Estimates, from a fitted model

For each compound: ML-estimated linear thermal expansion coefficient [10⁻⁶ K⁻¹]; ML-estimated thermal conductivity [W/(m K)]
sodium iron cobalt oxide (Na0.98Fe0.95Co0.05O2): 10.8, 6.6
YbY3Cr4Te3O21: 5.8, 4.31
WH4Br2O4: 28.5, 1.42
lanthanum scandium chromium oxide (La0.8Sc0.2CrO3): 9.1, 3.54
magnesium manganese silver antimonide (Mg0.94Mn0.06Ag0.95Sb): 20.6, 2.96
Sr3O4: 13.9, 2.79
Pd4Se0.9S0.1: 14.0, 7.4
TeSiN4 [I41/amd]: 13.2, 7.7
scandium gallium oxide (ScGaO3) [C2/c]: 7.5, 11.0
scandium indium carbide (Sc2InC): 10.0, 27.5
CaZnAs2O7: 7.8, 2.58
Ir0.76Re0.24 intermetallic: 5.6, 67
YbY6Ge6PO25: 5.0, 3.37
rubidium gallium oxide (Rb6Ga4O9): 17.7, 2.20
Fe2B0.1802N0.5407C0.159: 14.0, 5.7
Sr0.01Pr0.99VO4: 4.7, 6.4
SrDy6Hf3B6H2O26: 7.1, 2.10
Zr3Cu6TeO14: 9.1, 2.29
PbAl2Ge1.5Si0.5O8: 3.8, 1.80
NaB2S2Br3: 27.1, 1.53
NdTe4Pd3: 14.1, 8.5
EuMnNO: 10.2, 5.9
Ni3N2: 12.2, 28.5
CdSc2O4: 7.0, 7.2